ML estimates for real and hypothetical materials.

ML-DFT-r2SCAN run on platinum, dilute Al impurity finished: enthalpy of solution from the pure element = -3.0 eV
ML-DFT-r2SCAN run on La (space group P63/mmc), dilute Zr solute finished: enthalpy of solution from the pure element = 0.6 eV